Machine-learning estimates, not calculations

* zirconium trisulfide (001) (P21/m) with a TiRu(110) (Pm-3m) overlayer: ML-estimated r2SCAN+rVV10 (remark: this method failed a lab check: work of separation) work of separation W_sep 3.04 J/m2